compound  symmetry  system  theory  result
AsOBr  Pmmn  (001) surface  ML-r2SCAN+U+rVV10  E_vac − E_VBM 6.56 eV
LiNaSiB3  P6_3mc  -  ML-r2SCAN, quasi-harmonic to first order  average linear CTE at room temperature (r2SCAN) 16.6 ppm/°C